Neural-network predictions

Task: estimate the ML-r2SCAN meta-GGA result for the Nb$_3$Ga$_2$/ZnSe(110) interface.
Answer: interface energy 0.99 J/m²

Task: estimate the ML-DFT (PBEsol) result for Sn$_2$GaLiO$_6$ in Cm, no. 8.
Answer: bulk modulus 112 GPa

Task: estimate the ML-r2SCAN meta-GGA result for the MoIr/SiGe(001) interface.
Answer: interface energy 0.39 J/m²

Q: What does ML-HSE06 + SOC give for AlAsP (P fraction 0.25)/AlAsP (P fraction 0.875) on a (001) GaAs substrate (remark: this method failed a lab check)?
A: The electron barrier from the first layer into the second is -0.28 eV.